# Estimates from a network trained on simulations for materials that may not exist (not simulated directly)

Crystal, Functional, Remark, Work of separation [J/m²]
cubic K2SiF6(111)/monoclinic Lu2SiO5(11-1) stack, ML-r²SCAN+rVV10, this method failed a lab check, 0.65
cubic Sc2O3(110)/cubic Ge(110) stack, ML-r²SCAN+rVV10, this method failed a lab check, 0.96